{"compound": "As1 Mg1 P15 Si1 Sr3", "space_group": "Cmc21, no. 36", "method": "ML-r²SCAN and HSE06", "static dielectric constant": 13}
{"compound": "Co1 H1 O5 P1 Zn1", "space_group": "P-1, no. 2", "method": "ML-r²SCAN+U and HSE06", "static dielectric constant": 6.2}
{"compound": "Cu(OTf)2", "space_group": "P-1, no. 2", "method": "ML-r²SCAN+rVV10 and HSE06", "static dielectric constant": 3.7}
{"compound": "Al2 Co1 Te4", "space_group": "Pnma, no. 62", "method": "ML-HSEsol", "static dielectric constant": 11}
{"compound": "YBiS3", "space_group": "Ama2", "method": "ML-r²SCAN and r²SCAN+rVV10", "static dielectric constant": 22}
{"compound": "Cu1 F6 Ga1", "space_group": "R-3, no. 148", "method": "ML-r²SCAN and HSE06", "static dielectric constant": 7}
{"compound": "B1 Li1 O5 Te1", "space_group": "C2/m, no. 12", "method": "ML-r2SCAN meta-GGA", "static dielectric constant": 10}
{"compound": "Al1 Ga2 O12 V3", "space_group": "P-1, no. 2", "method": "ML-r2SCAN meta-GGA", "static dielectric constant": 13}
{"compound": "As1 Ga2 In2 P3", "space_group": "P-43m, no. 215", "method": "ML-r²SCAN and r²SCAN+rVV10", "static dielectric constant": 13}
{"compound": "Fe1 O6 Sr3 W1", "space_group": "R-3c, no. 167", "method": "ML-r²SCAN+U and HSE06", "static dielectric constant": 17}
{"compound": "In1 Si1 Te3", "space_group": "P-31m, no. 162", "method": "ML-r²SCAN and r²SCAN+rVV10", "static dielectric constant": 17}
{"compound": "Mg8Te16As8IBr7", "space_group": "R-3m", "method": "ML-r²SCAN and r²SCAN+rVV10", "static dielectric constant": 33}
{"compound": "magnesium pyrovanadate", "space_group": "C2/c, no. 15", "method": "ML-r2SCAN meta-GGA", "static dielectric constant": 8}
{"compound": "fülöppite (Pb3Sb8S15)", "method": "ML-r²SCAN and r²SCAN+rVV10", "static dielectric constant": 52}
{"compound": "HgCa5W2O12", "space_group": "R3", "method": "ML-HSE06 hybrid DFT", "static dielectric constant": 21}
{"compound": "manganese antimonate", "space_group": "C2/c, no. 15", "method": "ML-r²SCAN+U and HSE06", "static dielectric constant": 10}